Rough figures, taken from calculations and perturbed at random

Cu2O [Pn-3m], interstitial As diffusion, cuprite, charge +1 / approximate r2SCAN (remark: The lowest form's or the saddle's largest moves, in the smaller cell and then in HSE06, add up to over 0.8 Å, so HSE06's value is less sure) / migration barrier (in all three dimensions): 0.24 eV
β-Ga2O3, Be on the Ga site next to In at a Ga site / approximate HSE06 / 0/-1 transition level relative to the CBM (downward): 2.75 eV
MgO [Fm-3m], complex of lithium on the magnesium site and substitutional sodium on the magnesium sublattice / approximate HSE06 / neutral complex dissociation energy: 0.88 eV
GaSb [F-43m], Sn_Ga + V_Ga complex in charge state -2, zinc-blende / approximate r2SCAN / activation energy for migration (in all three dimensions): 2.34 eV
wurtzite GaN, nearest-neighbour configuration of the Ge-on-Ga substitution and the N interstitial / approximate HSE06 / binding energy (attraction positive) for Ge_Ga(+1) + N_i(+1) → Ge_Ga–N_i(+2): -0.83 eV
monoclinic HfO2, -1 state of N on the O site paired with a O vacancy / approximate HSE06 / migration barrier (along [0 1 0]): 3.3 eV
litharge-type SnO, K on the Sn site next to N substituting for O / approximate HSE06 / charge-conserving binding energy for K_Sn(-1) + N_O(-1) → K_Sn–N_O(-2): -0.74 eV
diamond-cubic Ge [Fd-3m], C_Ge-Sn_Ge complex / approximate HSE06 / binding energy with the Fermi level at the conduction band's bottom: 0.11 eV